Estimates for ideal, clean interfaces

compound, theory, remark, work of separation [J/m²]
Fm-3m HoAs(100) on Fm-3m YSe(100), ML-r2SCAN+rVV10, -, 1.6
Pm-3m TiIr3(100) on Pnma TiB(001), ML-r2SCAN+rVV10, -, 5.62
YSi2(10-11) [P6/mmm] on MgO(100) [Fm-3m], ML-r2SCAN+rVV10, this method failed a lab check: work of separation, 0.45
Ni(100) [Fm-3m] on Si(110) [Fd-3m], ML-r2SCAN+rVV10, this method failed a lab check: work of separation, 4.35
RbF(100) [Fm-3m] on Te2SO7(010) [Pmn21], ML-r2SCAN+rVV10, -, 0.13
I4/mcm Cr5B3(101) on P2/c GdTaO4(001), ML-r2SCAN+rVV10, this method failed a lab check: work of separation, 2.27
Be(0001) [P63/mmc] on NiS(11-20) [R3m], ML-r2SCAN+rVV10, -, 1.92
Pd3Sn(110) [Pm-3m] on Sm2O2Te(103) [I4/mmm], ML-r2SCAN+rVV10, this method failed a lab check: work of separation, 1.57
CaAg(010) [Cmcm] on Ag2BaSnS4(100) [I222], ML-r2SCAN+rVV10, this method failed a lab check: work of separation, 1.39
SrTiN2(001) [P4/nmm] on Cu3VS4(100) [P-43m], ML-r2SCAN+rVV10, -, 1.41
Pt(110) [Fm-3m] on Fe3Si(110) [Fm-3m], ML-r2SCAN+rVV10, -, 5.04
4H SiC(11-20) on RhF3(01-12) [R-3c], ML-r2SCAN+rVV10, -, 2.94
Lu2Sn2O7(110) [Fd-3m] on SrBi2O4(100) [C2/m], ML-r2SCAN+rVV10, -, 0.68
Ca(110) [Fm-3m] on Ni3P(101) [I-4], ML-r2SCAN+rVV10, -, 2.72
Ti3AlN(110) [Pm-3m] on Zr5Al3C(10-11) [P63/mcm], ML-r2SCAN+rVV10, -, 3.73
MoN(0001)/Mo(110) interface, ML-r2SCAN+rVV10, "this method has passed no lab check, and failed one on pairs that react", 4.9
Fm-3m Pt(100) on Fm-3m Li2O(111), ML-r2SCAN+rVV10, this method failed a lab check: work of separation, 1.13
ScSi(001) [Cmcm] on AlTi4N3(0001) [P63/mmc], ML-r2SCAN+rVV10, -, 3.39
Pm-3m ScAl3(110) on P63/mmc AuSn(10-11), ML-r2SCAN+rVV10, -, 2.44
MnIr(110) [P4/mmm] on TiRu(111) [Pm-3m], ML-r2SCAN+rVV10, -, 4.56
Ge(110) [Fd-3m] on RhF3(10-14) [R-3c], ML-r2SCAN+rVV10, -, 2.56
Ti8Se3(001) [C2/m] on ZrNi3(10-10) [P63/mmc], ML-r2SCAN+rVV10, -, 3.56
RuAl(110) [Pm-3m] on ZrW2(110) [Fd-3m], ML-r2SCAN+rVV10, -, 4.92
Pt2Si3(0001) [P63/mmc] on SbI3(0001) [R-3], ML-r2SCAN+rVV10, this method failed a lab check: work of separation, 0.36